Estimated by a model fitted to DFT

| formula | case | method | binding energy (positive if they attract) (Hf_Ga(+1) + Na_i(+1) → Hf_Ga–Na_i(+2)) [eV] |
|---|---|---|---|
| CuAu-I ordered InGaAs2 | substitutional Hf on the Ga sublattice next to a Na interstitial, an ordered alloy | surrogate HSE06 | -0.23 |